Crystal & Space group & Method & Formation energy per atom [eV/atom] \\
\hline
hexagonal Hf$_{2}$BeGeTe & P$\bar{6}$m2, #187 & ML-r2SCAN+rVV10 & -0.66 \\